A fitted model's guesses for materials that may not exist:

formula	space group	functional	result
Li4OCr	#191	ML-DFT (r2SCAN)	states at Fermi level 0.188 per eV per atom
NaGeP	#186	ML-DFT (r2SCAN)	estimated least direct gap 1.66 eV